# Surrogate-model predictions for known or invented materials (not first-principles results)

Pt4Cu7GaSr2O16 (space group #99) by ML-r2SCAN → bulk modulus −V(∂P/∂V) 143 GPa
Zr2Pt2InBi (space group I-42d) by ML-r2SCAN → bulk modulus −V(∂P/∂V) 132 GPa
VTi5C5 (space group #12) by ML-r2SCAN → bulk modulus −V(∂P/∂V) 234 GPa
InV3Nb2 (space group #166) by ML-r2SCAN → bulk modulus −V(∂P/∂V) 165 GPa
GeRh4Al3 (space group #123) by ML-r2SCAN → bulk modulus −V(∂P/∂V) 219 GPa
Au3Ru2Mg4 (space group #12) by ML-r2SCAN → bulk modulus −V(∂P/∂V) 113 GPa
GaMn4Ge (space group #97) by ML-r2SCAN → bulk modulus −V(∂P/∂V) 84 GPa
ZnCa2Sb2 (space group #72) by ML-r2SCAN+rVV10 → bulk modulus −V(∂P/∂V) 45 GPa
CuCaNiO3 (space group #12) by ML-r2SCAN → bulk modulus −V(∂P/∂V) 138 GPa
Ni3Ba4C5 (space group #12) by ML-r2SCAN → bulk modulus −V(∂P/∂V) 56 GPa
Al2PdCa3N (space group #12) by ML-r2SCAN → bulk modulus −V(∂P/∂V) 58 GPa
Ni2Co2SrP2 (space group #71) by ML-r2SCAN → bulk modulus −V(∂P/∂V) 120 GPa